Rough figures, taken from calculations and perturbed at random.

The entry for a pair made of N substituting for O and the H interstitial in rutile SnO2 records the approximate PBE0 binding energy ((N_O-H_i)^{+1} from N_O^{0} + H_i^{+1}, > 0 is attractive) as -0.07 eV.
With approximate HSE06, the binding energy (neutral pair from neutral constituents, > 0 is attractive) for a pair made of a substitutional As impurity and a substitutional S impurity in Ge is about 0.9 eV.
The predicted binding energy (neutral pair from neutral constituents, > 0 is attractive) for a pair made of As substituting for Si and antisite Si on the C sublattice in 4H-SiC (remark: As_Si–Si_C(+1) can rearrange into a lower defect; As_Si–Si_C can rearrange into a lower defect), using approximate HSE06, is about 0.99 eV.
If approximate HSE06 is used for C_i migration in zinc-blende BN (F-43m, No. 216, charge state +2), the resulting 3D migration energy barrier E_m is about 1.19 eV.
With the approximate HSE06 + spin-orbit coupling functional, the conduction-band edge of AlAs0.375P0.625 above that of Al0.5625Ga0.4375As for Al0.5625Ga0.4375As/AlAs0.375P0.625 on GaAs(001) works out to -0.58 eV.
Our approximate r2SCAN estimate of the binding energy ((S_C-O_i)^{0} from S_C^{+2} + O_i^{-2}, > 0 is attractive) for a pair made of S substituting for C and the O interstitial in 4H-SiC (P63mc, No. 186) is 2.19 eV.
At the approximate HSE06 level, the binding energy (Fermi energy at the conduction band edge, > 0 is attractive) for a pair made of Al substituting for Zn and Sn substituting for In in Ga1 In1 O4 Zn1 (P2/m, No. 10, alloy with ordered site occupancy) is -0.2 eV.
We report the approximate r2SCAN with HSE06 band edges n-type Schottky barrier for K on top of ZnO(0001) (remark: this method failed its lab check) as about -1.6 eV.
Method: approximate HSE06; property: metastable charge-state transition level (+2/+1) referenced to the VBM; structure: interstitial O in HfZrO4 (Pc, an ordered alloy) (remark: the host may rearrange around O_i(+2)); value: about 1.52 eV.
For diffusion of O-site S via O vacancies in zircon-type HfSiO4 (I41/amd, No. 141, charge state 0) (remark: At the highest saddle the closed shell isn't the lowest electronic state), the 3D migration energy barrier E_m at the approximate HSE06 level of theory is about 4.5 eV.
For cadmium in silver at 550 K, the approximate r2SCAN lowest site segregation energy ΔE_seg is -0.08 eV.
Approximate r2SCAN predicts the upper bound for the barrier height of long-range 3-D migration for Co_i migration in zircon-type ZrSiO4 (I41/amd, No. 141, charge state +1, unpaired electrons: 2) (remark: By the program's test, r2SCAN's top is a crossing of two electronic states, and not a smooth saddle) to be about 2.65 eV.
In the approximate r2SCAN description of the hydrogen interstitial at the interface between Al0.25Ga0.75As and the GaAs(001) substrate (1.56×10¹⁴/cm²), the dopant energy in bulk Al0.25Ga0.75As relative to bulk GaAs is about -0.02 eV.
Property: 3D migration energy barrier E_m; system: Cr migration by the interstitial mechanism in InP (F-43m, zinc-blende, charge +1, unpaired electrons: 5); approximate r2SCAN value: about 1.2 eV.
